# ML estimates for materials that may not exist (not calculations)

RbVS3 [P21/c] was studied in ML-r2SCAN, where its predicted bandgap energy equals 0.90 eV.

amorphous Si54Al36Ti10 oxide was studied in ML-r2SCAN (remark: a learned potential made the glass), where its static relative permittivity equals 5.83.

N on Se's site in Cu2ScAlSeS3 [P1] was studied in an ML model of the study of a defect (r²SCAN, against HSE06's band edges) (remark: further charges may be stable), where its defect formation energy at mid-gap under the most favorable growth conditions equals 1.90 eV.

An interstitial H atom (H<sub>i</sub>) in monoclinic ordered Zr<sub>0.5</sub>Ti<sub>0.5</sub>O<sub>2</sub> [P2/c, No. 13] was studied in ML-HSE06 (remark: further charges may be stable), where its (1+/0) thermodynamic transition level above the valence band edge equals 3.97 eV.